Rough figures, taken from calculations and perturbed at random

approximate HSE06 run on LaAlO3 (R-3c), interstitially diffusing Cu in charge state +2, rhombohedral, unpaired electrons: 1 finished: hopping barrier for long-range diffusion (in all three dimensions) = 2.33 eV